Li₄OF₂ (space group Pbam, No. 55)
functional: ML-r2SCAN
mh*: 3.0 mₑ

PrOBr (space group P4/nmm, No. 129)
functional: ML-r2SCAN
mh*: 1.8 mₑ

Hg₆Ac₂Sb₄Te₆S₉ (space group Cm, No. 8)
functional: ML-r²SCAN+rVV10
mh*: 0.8 mₑ

AlMg₂SbN₄ (space group Pmn2₁, No. 31)
functional: ML-r2SCAN
mh*: 1.9 mₑ

Li₂BaHSeBr₇ (space group P4/nmm, No. 129)
functional: ML-r²SCAN+rVV10
mh*: 2.0 mₑ

Rb₂CeP₂O₈ (space group P2₁2₁2, No. 18)
functional: ML-r2SCAN
mh*: 10 mₑ

CaCrSeO6 (space group C2)
functional: ML-r2SCAN
mh*: 10 mₑ

Sr₄BaO₅ (space group R3̄m, No. 166)
functional: ML-r2SCAN
mh*: 1.8 mₑ